Provenance: each value below was estimated by a machine-learned model emulating the named method, and none was calculated or measured. Some random noise has been added.

Surrogate HSE06 | Bi on Y's site next to S on O's site in cubic Y2O3 (Ia-3) | E_bind (energy cost of separating the pair) for neutral defects | 0.3 eV
Entry for a nearest-neighbor Se_{As}–Nb_{Al} pair in zincblende AlAs (F-43m): surrogate HSE06 E_bind for neutral pair from neutral constituents (positive if bound) = 0.19 eV.
The table lists the surrogate HSE06 Eb for neutral defects (positive = bound) for Fe on Zn's site next to interstitial Ni in ZnTe (F-43m) as about 0.8 eV.
Our surrogate HSE06 estimate of the binding energy of the complex (> 0 is attractive) for neutral pair from neutral constituents for the (Na(Zn) + Hf(i)) complex in zinc oxide is 4.2 eV.
The value we adopt for the surrogate HSE06 complex binding energy (neutral pair from neutral constituents, positive means attraction) of a pair made of a Cr interstitial defect and an Al interstitial defect in α-quartz GeO₂ is about 1.4 eV.
The binding energy (positive if they attract) (between neutral defects) for the Sc-Au pair (Sc(Sn)–Au(i)) in α-tin monoxide (P4/nmm), according to surrogate HSE06, is 0.6 eV.
Here the E_bind for neutral defects (isolated defects minus complex) for the (O_{i} + Ag_{i}) complex in zinc-blende ZnSe (F-43m, no. 216) is given by surrogate HSE06 as 1.7 eV.
As for Si on Ga's site next to interstitial Pd in zinc-blende GaP (F-43m), the Eb (neutral pair from neutral constituents, energy released on pairing) with surrogate HSE06 comes out at 0.5 eV.
Question: For a Br_{Se}-Ge_{Zn} pair in zinc-blende SeZn (No. 216), what is the Eb (positive = bound) for neutral pair from neutral constituents in surrogate HSE06? Answer: about 0.95 eV.
The surrogate HSE06 result for the binding energy E<sub>b</sub> (neutral defects, positive means attraction) of Au on Si's site next to N on O's site in α-quartz SiO2 (P3221) is about 1.8 eV.
For a defect pair of a Sr atom occupying a Hf lattice site and a F atom occupying an O lattice site (Sr_Hf–F_O) in zircon-type hafnium orthosilicate, surrogate HSE06 gives the pairing energy (neutral pair from neutral constituents, isolated defects minus complex) as about 6.6 eV.
For the nearest-neighbour pair of the chromium-on-Te substitution and substitutional carbon on the Mo site in 1L-MoTe2, we find the surrogate HSE06 pair binding energy (energy of the isolated neutral defects minus that of the neutral pair) to be 2.6 eV.
The binding energy (positive if they attract) (between neutral defects) obtained with surrogate HSE06 for a Cu atom occupying a N lattice site paired with a F atom occupying an O lattice site in disilicon dinitride oxide (Cmc2_1, orthorhombic) is 3.2 eV.
Note on Cl on As's site next to Na on B's site in cubic BAs (F-43m): binding energy (positive if they attract) (between neutral defects) with surrogate HSE06 is 3.84 eV.
In surrogate HSE06, the binding energy of the complex (neutral pair from neutral constituents, energy cost of separating the pair) associated with a vacancy of Se next to interstitial W in 2H-WSe2 (P63/mmc) is 3.4 eV.
In surrogate HSE06, the pairing energy for neutral pair from neutral constituents (energy released on pairing) associated with arsenic at the oxygen position neighboring iron in an interstitial position in tetragonal SnO is 1.05 eV.
Note that the surrogate HSE06 E_bind (neutral defects, energy released on pairing) for W on Ti's site next to interstitial Sc in tetragonal SrTiO3 (I4/mcm) is 1.4 eV.
The short answer is that the surrogate HSE06 binding energy for neutral pair from neutral constituents (> 0 is attractive) for substitutional titanium on the aluminum site adjacent to substitutional bismuth on the oxygen site (TiAl–BiO) in alpha-Al2O3 (R-3c) is about 3.9 eV.
